Wherever a method is named below, the value is a machine-learned estimate of what it would give, not a calculation or measurement. Some random noise has been added.

In ML-predicted HSE06, the pairwise binding energy associated with an added Au atom on top of the layer and an extra F atom on the monolayer in adjacent positions in the monolayer WS2 lattice (remark: all defects neutral) is about 3.0 eV.
ML-predicted HSE06 puts the binding energy (separated minus paired, all defects neutral) for F at a site normally held by S next to one Mn atom adsorbed on the sheet in monolayer MoS2 at 2.2 eV.
With exchange and correlation described by ML-predicted HSE06, the neutral-state binding energy for ZnS containing one F atom in an interstitial position and a single S vacancy as nearest neighbours is about 5.4 eV.
Using ML-predicted HSE06, we find that the binding energy (energy released when two neutral defects form a neutral pair) for an adsorbed Ag atom trapped at a vacancy on the S sublattice in monolayer WS2 is 2.37 eV.
Based on ML-predicted HSE06, the complex binding energy (sum of the two neutral formation energies minus that of the neutral pair) for the Al interstitial next to a single F interstitial in SrTiO3 (I4/mcm) is estimated at 4.5 eV.
System: the P_N substitutional defect immediately neighbouring a single Hf atom replacing Ga in GaN (remark: all defects neutral); functional: ML-predicted HSE06; defect-defect binding energy: 0.2 eV.
Turning to substitutional Zn on the Ge site immediately neighbouring the Ge vacancy in quartz-type GeO2, the ML-predicted HSE06 pair binding strength (energy by which the neutral pair lies below its separate neutral constituents) amounts to 3.4 eV.
For the pair binding energy (energy of the isolated neutral defects minus that of the neutral pair) of InGaAs2 containing a single P atom replacing As and one Sr atom in place of a host Ga atom as nearest neighbours, ML-predicted HSE06 yields 0.5 eV.
